Machine-learning estimates, not calculations

When the tantalum nitride (101̄0) [P6̄m2]/cubic SrTl(111) interface is calculated with ML-predicted r2SCAN+rVV10, the work per unit area to separate the interface into two free surfaces is 1.42 J m⁻². We ran ML-predicted r2SCAN+rVV10 on the hexagonal Hf₅Ge₃(101̄0)/orthorhombic neodymium gallate (100) interface (remark: this method failed a lab check: work of separation) and found that its work per unit area to separate the interface into two free surfaces is 3.08 J m⁻². When the cubic SrTl(100)/tetragonal tin(110) interface is calculated with ML-predicted r2SCAN+rVV10, the work per unit area to separate the interface into two free surfaces is 1.69 J m⁻². When the hexagonal niobium nitride (101̄1)/cubic aluminum antimonide (111)A interface is calculated with ML-predicted r2SCAN+rVV10 (remark: this method failed a lab check: work of separation), the work per unit area to separate the interface into two free surfaces is 2.26 J m⁻². We ran ML-predicted r2SCAN+rVV10 on Ni(001) on N-ended TaN(0001) (tungsten carbide structure) (remark: this method has passed no lab check, and failed one on pairs that react) and found that its reversible work per unit area to separate the interface into two free surfaces is 4.1 J m⁻². When the orthorhombic platinum silicide (101)/monoclinic copper germanium selenide (010) interface is calculated with ML-predicted r2SCAN+rVV10 (remark: this method failed a lab check: work of separation), the work per unit area to separate the interface into two free surfaces is 1.49 J m⁻². We ran ML-predicted r2SCAN+rVV10 on the cubic Mo₃Ge(100)/cubic xenon(100) interface (remark: this method failed a lab check: work of separation) and found that its work per unit area to separate the interface into two free surfaces is 0.29 J m⁻². When P21/m NbSe3(001) on P213 PdGa(100) is calculated with ML-predicted r2SCAN+rVV10, the work per unit area to separate the interface into two free surfaces is 0.96 J m⁻². We ran ML-predicted r2SCAN+rVV10 on the tetragonal molybdenum dioxide (100)/orthorhombic Ru₂Si(010) interface and found that its work per unit area to separate the interface into two free surfaces is 2.04 J m⁻². We ran ML-predicted r2SCAN+rVV10 on I-42d CdSnAs2(100) on Fm-3m CaSe(100) and found that its work per unit area to separate the interface into two free surfaces is 0.32 J m⁻². We ran ML-predicted r2SCAN+rVV10 on Pn-3m Cu2O(110) on I-42m Cu2ZnGeS4(110) and found that its work per unit area to separate the interface into two free surfaces is 1.16 J m⁻². When Pa-3 PdAs2(110) on Immm RbO(001) is calculated with ML-predicted r2SCAN+rVV10 (remark: this method failed a lab check: work of separation), the work per unit area to separate the interface into two free surfaces is 0.44 J m⁻². When the tetragonal titanium hydride (101)/hexagonal Ta₃AlC₂(0001) interface is calculated with ML-predicted r2SCAN+rVV10, the work per unit area to separate the interface into two free surfaces is 4.29 J m⁻². When the interface between gold(111) and Ta-terminated Ta₂AlC(0001) is calculated with ML-predicted r2SCAN+rVV10 (remark: this method has passed no lab check, and failed one on pairs that react), the reversible work per unit area to separate the interface into two free surfaces is 3.98 J m⁻². We ran ML-predicted r2SCAN+rVV10 on Pm-3m NdZn(110) on Fm-3m Cu(110) and found that its work per unit area to separate the interface into two free surfaces is 2.79 J m⁻². When the orthorhombic dicobalt silicide (001)/tetragonal zirconium germanate (001) interface is calculated with ML-predicted r2SCAN+rVV10 (remark: this method failed a lab check: work of separation), the work per unit area to separate the interface into two free surfaces is 1.14 J m⁻². When the cubic rhodium silicide (100)/orthorhombic ScAlN₂(010) [wurtzite (10-10)] interface is calculated with ML-predicted r2SCAN+rVV10 (remark: this method failed a lab check: work of separation), the work per unit area to separate the interface into two free surfaces is 2.16 J m⁻². We ran ML-predicted r2SCAN+rVV10 on the orthorhombic Nb₂B₃(010)/cubic hafnium nitride (100) interface and found that its work per unit area to separate the interface into two free surfaces is 5.18 J m⁻². When the interface between bismuth(0001) and calcium oxide (110) is calculated with ML-predicted r2SCAN+rVV10 (remark: this method failed a lab check: a work of adhesion's change between two substrates), the reversible work per unit area to separate the interface into two free surfaces is 0.63 J m⁻². When the cubic V₃Ge(110)/tetragonal Si₃Ge(112) [diamond structure (110)] interface is calculated with ML-predicted r2SCAN+rVV10 (remark: this method failed a lab check: work of separation), the work per unit area to separate the interface into two free surfaces is 4.33 J m⁻². When the hexagonal chromium aluminum carbide (101̄0)/cubic copper(100) interface is calculated with ML-predicted r2SCAN+rVV10, the work per unit area to separate the interface into two free surfaces is 2.36 J m⁻². When the orthorhombic AuSn₄(110)/rhombohedral trinickel diselenide (101̄1) interface is calculated with ML-predicted r2SCAN+rVV10, the work per unit area to separate the interface into two free surfaces is 0.91 J m⁻². We ran ML-predicted r2SCAN+rVV10 on C2/c BiVO4(11-1) on Pmmm KAuO2(001) and found that its work per unit area to separate the interface into two free surfaces is 0.44 J m⁻². We ran ML-predicted r2SCAN+rVV10 on Im-3m W(110) on Pnma PbBr2(001) (remark: this method failed a lab check: work of separation) and found that its work per unit area to separate the interface into two free surfaces is 1 J m⁻².